| Formula | Space group | Theory | Highest longitudinal phonon frequency at gamma [cm-1] |
|---|---|---|---|
| Hg7Zn7Cs2Se15 | F-43m, no. 216 | ML-r2SCAN | 232 |
| MgKSb | P4/nmm, no. 129 | ML-r²SCAN+rVV10 | 274 |
| Sr6WO12B2 | Cmcm, no. 63 | ML-r²SCAN+rVV10 | 1361 |
| Sn2Ca3 | P4_32_12, no. 96 | ML-r2SCAN | 208 |